These calculated values have been blurred a little, so none is exact

* HfO2, mobile interstitial Mg with charge +2, monoclinic: approximate r2SCAN kinetic barrier to long-range diffusion (within the (-1 0 2) plane) 3.14 eV